## tetragonal Sb<sub>2</sub>Se<sub>2</sub>Cl<sub>7</sub> (P4/n, no. 85)
ML-r2SCAN+rVV10 results
valence-band density-of-states effective mass: 9.9 m₀